We used a machine-learned model to estimate what the named method would give for every value below; these are not calculations or measurements. Some random noise has been added.

ML-estimated HSE06 | the complex formed by a substitutional Se dopant and Mo at an interstitial site (Se_Ge–Moᵢ) in α-Ge | binding energy for neutral defects (positive if bound) | 1.5 eV
Estimated binding energy of the complex (energy cost of separating the pair) for neutral pair from neutral constituents for Ti on Ge's site next to interstitial Ag in diamond-cubic Ge (Fd-3m) (ML-estimated HSE06): 1.9 eV.
Within the ML-estimated HSE06 approximation, the capture energy (drop in energy on adding one neutral interstitial to the neutral cluster) for diamond-cubic Ge (Fd-3m) containing an interstitial Zr atom attached to the dopant-decorated vacancy B4V takes the value 4.85 eV.
Property: binding energy of the complex (> 0 is attractive) for neutral pair from neutral constituents; system: Be on Si's site next to Be on Si's site in zinc-blende SiGe (F-43m, an ordered alloy); ML-estimated HSE06 value: about 0.6 eV.
For a F–Mn defect pair (FGe–MnSi) in zinc-blende SiGe (F-43m, ordered alloy structure), the binding energy (positive if they attract) (between neutral defects) at the ML-estimated HSE06 level of theory is 2.4 eV.
For the pairing energy (positive means attraction) for neutral defects for interstitial Hf next to interstitial N in diamond-cubic Ge (Fd-3m), the ML-estimated HSE06 value is 2.7 eV.
